# Predictions of a model fitted to DFT for known or invented materials

Task: estimate the ML-r2SCAN+rVV10 result for C4H12FeN2O6 (space group C2/c).
Answer: distance to the next conduction band of its spin 0.02 eV